{"compound": "BaPdON", "space_group": "P-6, #174", "system": "300 K", "method": "ML-DFT (r2SCAN)", "κL (isotopically pure) [W m⁻¹ K⁻¹]": 3.7}
{"compound": "Os(0001)/RuSi(110) interface", "method": "ML-r2SCAN+rVV10", "remark": "this method failed a lab check", "work of separation [J/m^2]": 4.76}
{"compound": "TiO2", "space_group": "P42/mnm, #136", "system": "substitutional Al on the Ti site", "method": "ML-hybrid DFT (HSE06)", "remark": "further charges may be stable", "donor level (+1/0) above Ev [eV]": 0.21}
{"compound": "YbLi2SiTe4", "space_group": "I-42m, #121", "method": "ML-hybrid DFT (HSE06)", "predicted electronic band gap [eV]": 1.50}
{"compound": "Ti4Ca5O13", "space_group": "Cmc21, #36", "method": "ML-r2SCAN+U", "shear elastic modulus [GPa]": 83}
{"compound": "Zn2InSbO6", "space_group": "R3", "method": "ML-r2SCAN+U and HSE06", "static dielectric constant κ": 14.8}
{"compound": "amorphous P0.89Mg0.11OxNy (N/(N+O) = 0.42)", "method": "ML-DFT (r2SCAN)", "remark": "a learned potential made the glass", "low-frequency dielectric constant": 6.36}
{"compound": "Mg3CaSrO5", "space_group": "C2/c, #15", "method": "ML-r2SCAN, quasi-harmonic to first order", "mean linear thermal expansion coefficient at room temperature from r2SCAN [10⁻⁶/K]": 11.7}
{"compound": "Al5Rh2Hf", "space_group": "I4/mmm, #139", "method": "ML-DFT (r2SCAN)", "Drude plasma frequency [eV]": 3.84}
{"compound": "Li(110)/PbWO4(001) interface", "method": "ML-r2SCAN+rVV10", "remark": "this method failed a lab check", "work of separation [J/m^2]": 1.43}
{"compound": "Ni5Y12P5S2", "space_group": "Cm, #8", "method": "ML-DFT (r2SCAN)", "bulk modulus [GPa]": 90}
{"compound": "As22Ba68Sn10 glass", "method": "ML-r2SCAN+rVV10", "remark": "a learned potential made the glass", "mass density [g/cm3]": 4.98}